ML-r²SCAN+rVV10 with HSE06 band edges gives the interface between ruthenium(0001) and lithium metasilicate (100) (lithium metasilicate structure) an electron barrier height of 3.27 eV. ML-r²SCAN gives RbNaMgBr$_{2}$Cl$_{2}$ in Pnma a r2SCAN high-frequency relative permittivity of 2.52.